Neural-network predictions for real and hypothetical materials (not first-principles results).

the NiB/BAs(110) contact was studied in ML-r2SCAN with HSE06 band edges (remark: this method failed a lab check), where its Schottky barrier Φp equals 0.36 eV.
Within ML-r2SCAN with HSE06 band edges, Ni2Ga3 on InAs(110) (remark: this method failed a lab check) is found to have a Schottky barrier Φp of 0.65 eV.
Within ML-r2SCAN with HSE06 band edges, the Mo3Si/GaN(10-10) contact (remark: this method failed a lab check) is found to have a Schottky barrier Φp of 2.30 eV.
HfSi2 on CdS(000-1) was studied in ML-r2SCAN with HSE06 band edges (remark: this method failed a lab check), where its Schottky barrier Φp equals 1.87 eV.
the PtSn/AlN(0001) contact was studied in ML-r2SCAN with HSE06 band edges (remark: this method failed a lab check), where its Schottky barrier Φp equals 2.81 eV.
the ScIr/3C-SiC(110) contact was studied in ML-r2SCAN with HSE06 band edges (remark: this method failed a lab check), where its Schottky barrier Φp equals 1.67 eV.
Within ML-r2SCAN with HSE06 band edges, Er on 4H-SiC(000-1) (remark: this method failed a lab check; 4f levels left out) is found to have a Schottky barrier Φp of 0.97 eV.
the Y2C/SiGe(110) contact was studied in ML-r2SCAN with HSE06 band edges (remark: this method failed a lab check), where its Schottky barrier Φp equals 0.43 eV.
Within ML-r2SCAN with HSE06 band edges, the MoNi4/GaAs(110) contact (remark: this method failed a lab check) is found to have a Schottky barrier Φp of 0.65 eV.
Within ML-r2SCAN with HSE06 band edges, the Ru2B3/ZnO(0001) contact (remark: this method failed a lab check) is found to have a Schottky barrier Φp of 2.95 eV.
Within ML-r2SCAN with HSE06 band edges, the NbCrN/4H-SiC(0001) contact (remark: this method failed a lab check) is found to have a Schottky barrier Φp of 1.94 eV.
the GdSi/H-terminated diamond(110) contact was studied in ML-r2SCAN with HSE06 band edges (remark: this method failed a lab check; 4f levels left out), where its Schottky barrier Φp equals 1.04 eV.
the Sc2Pt/6H-SiC(000-1) contact was studied in ML-r2SCAN with HSE06 band edges (remark: this method failed a lab check), where its Schottky barrier Φp equals 1.95 eV.
the CrB/β-Ga2O3(001) contact was studied in ML-r2SCAN with HSE06 band edges (remark: this method failed a lab check), where its Schottky barrier Φp equals 3.82 eV.
Within ML-r2SCAN with HSE06 band edges, Nb3Sb on AlN(000-1) (remark: this method failed a lab check) is found to have a Schottky barrier Φp of 3.36 eV.
Within ML-r2SCAN with HSE06 band edges, LaPt5 on CdTe(001) (remark: this method failed a lab check) is found to have a Schottky barrier Φp of 0.89 eV.